A fitted model's guesses for materials that may not exist (not simulated directly)

Calculations on largely disordered Pb<sub>3</sub>Ir on top of Al<sub>2</sub>O<sub>3</sub> with ML-DFT-r2SCAN (remark: a learned potential made the glass) yield a W<sub>sep</sub> (unrelaxed) of 0.3 J m⁻².

Calculations on I4/mcm V5Si3(100) on P63/mmc WSe2(0001) with ML-r²SCAN+rVV10 (remark: this method failed a lab check) yield a work per unit area to separate the interface into two free surfaces of 1.3 J m⁻².

With ML-r²SCAN+rVV10, we obtain for amorphous SnAlInGaO<sub>x</sub> (Sn:Al:In:Ga = 30:25:23:22) (remark: a learned potential made the glass) a modulus of elasticity of 127 GPa.

With ML-HSE06 + spin-orbit coupling, we obtain for InAs/Hg<sub>0.0625</sub>Mg<sub>0.9375</sub>S<sub>0.6875</sub>Te<sub>0.3125</sub>, (001) orientation, at the in-plane lattice constant of InAs (remark: this method failed a lab check) a conduction band step from InAs to Hg<sub>0.0625</sub>Mg<sub>0.9375</sub>S<sub>0.6875</sub>Te<sub>0.3125</sub> of 1.2 eV.

With ML-r²SCAN+rVV10 with HSE06 band edges, we obtain for 1L-MoS<sub>2</sub>/Cd(10-10) (remark: this method failed a lab check) an electron injection barrier of 0.4 eV.

With ML-r²SCAN+rVV10, we obtain for rhombohedral CsLiUP<sub>2</sub>S<sub>8</sub> in R-3c a predicted E<sub>g</sub> of 0.9 eV.

Calculations on hexagonal Fe-Ni-Pt compound FeNi<sub>6</sub>Pt in P-6m2 with ML-DFT-r2SCAN yield a bulk modulus B<sub>0</sub> of 216 GPa.

With ML-DFT-r2SCAN, we obtain for Ta<sub>3</sub>Ga on top of ZrO<sub>2</sub> (remark: a learned potential made the glass) a W<sub>sep</sub> (unrelaxed) of 2.4 J m⁻².